# Predictions of a model fitted to DFT for real and hypothetical materials (not simulated directly)

Within ML-r²SCAN, HgMoV2O8 in I-4m2 is found to have a CBM effective mass of 1.96 m_0.
Within ML-r2SCAN+rVV10, tetragonal copper aluminum tin phosphide (CuAlSn2P4) in No. 121 is found to have a CBM effective mass of 0.228 m_0.
Within ML-r2SCAN+rVV10, Ba3Se2S in P-3m1 is found to have a CBM effective mass of 0.43 m_0.
triclinic Ag5 Cl5 Hg4 P8 in No. 2 was studied in ML-r2SCAN+rVV10, where its CBM effective mass equals 0.51 m_0.
cubic Ca7 Ge16 O42 Pt2 in No. 227 was studied in ML-r²SCAN, where its CBM effective mass equals 1.99 m_0.
hexagonal barium calcium iron oxide (BaCa2Fe6O12) in No. 174 was studied in ML-r²SCAN, where its CBM effective mass equals 7.7 m_0.
monoclinic Po2 Rb1 Ti1 in No. 15 was studied in ML-r2SCAN+rVV10, where its CBM effective mass equals 1.84 m_0.
monoclinic barium manganese tungsten oxide (Ba3MnW2O9) in No. 4 was studied in ML-r2SCAN+U, where its CBM effective mass equals 2.8 m_0.
NaAgThTe3 in Cmcm was studied in ML-r2SCAN+rVV10, where its CBM effective mass equals 0.89 m_0.
hexagonal strontium calcium sulfide (SrCaS2) in No. 194 was studied in ML-r2SCAN+rVV10, where its CBM effective mass equals 0.49 m_0.
Within ML-r²SCAN, triclinic Ni1 O12 Rh2 Se4 in No. 1 is found to have a CBM effective mass of 2.51 m_0.
orthorhombic rubidium sodium molybdenum oxide (RbNaMo3O10) in No. 62 was studied in ML-r²SCAN, where its CBM effective mass equals 2.9 m_0.